These calculated values have been blurred a little, so none is exact

α-quartz SiO2, Al at a Si site next to a Sn_Si substitution
functional: approximate HSE06
binding energy in the neutral charge state: -0.3 eV

diamond cubic Si, complex of tellurium on the silicon site and a Cl_i interstitial
functional: approximate HSE06
binding energy (Fermi level at the conduction band's bottom): 1.43 eV

monoclinic HfO2 (P21/c), substitutional Mg on the Hf site adjacent to the W_Hf substitutional defect
functional: approximate HSE06
binding energy (positive if they attract) (Mg_Hf(-2) + W_Hf(0) → Mg_Hf–W_Hf(-2)): -0.18 eV

3C-SiC, complex of one Al atom in place of a host Si atom and Al at a site normally held by Si at nearest-neighbour separation
functional: approximate HSE06
remark: Al_Si(0) may not be converged
binding energy, neutral complex from neutral partners: -0.14 eV

α-Al2O3, Ge on Al's site next to N on O's site
functional: approximate HSE06
fixed-charge binding energy for Ge_Al(+1) + N_O(+1) → Ge_Al–N_O(+2): -0.29 eV

wurtzite GaN, nearest-neighbour configuration of the Sc_Ga substitutional defect and a single Sc atom replacing Ga
functional: approximate HSE06
binding energy of the pair in charge state 0: 0.38 eV